Estimates for ideal, clean interfaces

{"formula": "Fm-3m NbN(100) on P42/mnm NiF2(100)", "xc": "surrogate r²SCAN+rVV10", "remark": "this method failed a lab check: work of separation", "work of separation [J/m²]": 1.25}
{"formula": "Fd-3m LiGa(100) on P63/mmc V2GaC(0001)", "xc": "surrogate r²SCAN+rVV10", "work of separation [J/m²]": 2.89}
{"formula": "Fm-3m Ac(111) on Pnma SrY2O4(100)", "xc": "surrogate r²SCAN+rVV10", "remark": "this method failed a lab check: work of separation", "work of separation [J/m²]": 1.22}
{"formula": "cubic LuPd(110)/monoclinic BiVO4(110)", "xc": "surrogate r²SCAN+rVV10", "remark": "this method failed a lab check: work of separation", "work of separation [J/m²]": 2.61}